Surrogate-model predictions

With estimated r²SCAN+rVV10, we obtain for Ag(111) on MgWO4(−111) (wolframite structure) (remark: this method failed a lab check: a work of adhesion's change between two substrates) a work of separation of 0.5 J m-2.

Calculations on Pnma Ni₃B(010) on a Cmce Bi₂TeO₆(110) substrate with estimated r²SCAN+rVV10 (remark: this method failed a lab check: work of separation) yield a work of separation of 2.8 J m-2.

With estimated r²SCAN+rVV10, we obtain for P6/mmm TiB₂(101̄1) on an I4/mcm CuAl₂(211) substrate a work of separation of 2.9 J m-2.

With estimated r²SCAN+rVV10, we obtain for P3̄m1 MgCl₂(0001) on a Pna2₁ BeSiN₂(100) substrate a work of separation of 0.3 J m-2.

Calculations on Cmcm ScGe₂(010) on a Fm3̄m KCl(110) substrate with estimated r²SCAN+rVV10 (remark: this method failed a lab check: work of separation) yield a work of separation of 0.4 J m-2.

Calculations on Pmmn CuTe(001) on a C2/c Y₂SiO₅(111̄) substrate with estimated r²SCAN+rVV10 (remark: this method failed a lab check: work of separation) yield a work of separation of 0.4 J m-2.

Calculations on P63/mmc Nb2GaC(0001) on I4/mmm La2O2Te(103) with estimated r²SCAN+rVV10 (remark: this method failed a lab check: work of separation) yield a work of separation of 1.9 J m-2.

Calculations on P-6m2 NbN(10-11) on R-3m Y2C(10-14) with estimated r²SCAN+rVV10 yield a work of separation of 3.2 J m-2.

Calculations on P6₃/mmc Ti₃AlC₂(0001) on a R3̄c Al₂O₃(0001) substrate with estimated r²SCAN+rVV10 (remark: this method failed a lab check: work of separation) yield a work of separation of 2.1 J m-2.

With estimated r²SCAN+rVV10, we obtain for P6/mmm YB₂(101̄0) on a P4̄m2 InGaSb₂(100) [zincblende (110)] substrate (remark: this method failed a lab check: work of separation) a work of separation of 2 J m-2.

Calculations on P63/mmc Cd(0001) on P63/mmc Ti3Al(20-21) with estimated r²SCAN+rVV10 yield a work of separation of 2.4 J m-2.

With estimated r²SCAN+rVV10, we obtain for Pm3̄m PrCd(100) on a Fm3̄m Ag(100) substrate a work of separation of 2 J m-2.

With estimated r²SCAN+rVV10, we obtain for Cmcm ScSi(010) on an I4₁/amd YSi₂(101) substrate a work of separation of 1.7 J m-2.

With estimated r²SCAN+rVV10, we obtain for P21/m ZrSe3(101) on C2/m AlNbO4(001) a work of separation of 0.3 J m-2.

With estimated r²SCAN+rVV10, we obtain for Pm3̄n W(110) on a P6̄2m TaN(101̄0) substrate a work of separation of 4.9 J m-2.

Calculations on Fm-3m Ir2P(110) on P4/nmm ZrS(001) with estimated r²SCAN+rVV10 yield a work of separation of 1.8 J m-2.

With estimated r²SCAN+rVV10, we obtain for Pbam Ru₅Si₃(100) on an Im3̄m Fe(110) substrate a work of separation of 4.4 J m-2.

Calculations on Fd3̄m Fe₃O₄(100) on a Fm3̄m ThGe(100) substrate with estimated r²SCAN+rVV10 yield a work of separation of 2.1 J m-2.

With estimated r²SCAN+rVV10, we obtain for Cmcm YGe₃(010) on a F4̄3m InAs(100) substrate (remark: this method failed a lab check: work of separation) a work of separation of 1.9 J m-2.

With estimated r²SCAN+rVV10, we obtain for Y₂Si₂O₇(111) (thortveitite type) covered by Cd(0001) (remark: this method failed a lab check: a work of adhesion's change between two substrates) a work of separation of 0.6 J m-2.

With estimated r²SCAN+rVV10, we obtain for Pnma NaMgF3(010) on Cmcm InPO4(011) a work of separation of 1.1 J m-2.

With estimated r²SCAN+rVV10, we obtain for P2/c YTaO₄(010) on a Fm3̄m BaO(100) substrate a work of separation of 0.7 J m-2.

With estimated r²SCAN+rVV10, we obtain for Pbam Ti9Se2(010) on Fm-3m BaSe(100) (remark: this method failed a lab check: work of separation) a work of separation of 0.9 J m-2.

With estimated r²SCAN+rVV10, we obtain for P6/mmm TiB₂(0001) on a R3̄m TlSbTe₂(0001) substrate (remark: this method failed a lab check: work of separation) a work of separation of 2 J m-2.